Surrogate-model predictions

Task: estimate the surrogate HSE06 result for Sn on C's site next to interstitial Be in 4H-SiC in P63mc (remark: shallow levels aren't counted).
Answer: location of ε(+2/0) above the valence band edge 2.11 eV

Task: estimate the ML-predicted r2SCAN result for the N interstitial [+3] in HfO2 (monoclinic).
Answer: migration barrier 1.88 eV